Properties predicted by machine learning for materials that may not exist (not first-principles results)

ML-r2SCAN run on hexagonal Sc4PtC2Sb (space group P-6m2) finished: plasma frequency = 3.93 eV
ML-r2SCAN run on Co3Rh2Sn3 (space group P-62m) finished: plasma frequency = 3.03 eV
ML-r²SCAN+rVV10 run on orthorhombic InSb5Ru4Pt4 (space group Pmna) finished: plasma frequency = 2.82 eV
ML-r2SCAN run on tetragonal CaPd2Zn4 (space group P42/mnm) finished: plasma frequency = 5.89 eV
ML-r2SCAN run on tetragonal TlCu2Al (space group P4/mmm) finished: plasma energy in r2SCAN = 7.31 eV
ML-r2SCAN run on tetragonal Y30Be6Ni2Sb3Pt15 (space group P4/nbm) finished: plasma frequency = 1.92 eV
ML-r2SCAN run on orthorhombic Sr4AlCu3 (space group Pmm2) finished: plasma frequency = 3.37 eV
ML-r²SCAN+rVV10 run on monoclinic SrBiSb5 (space group C2/m) finished: plasma frequency = 2.78 eV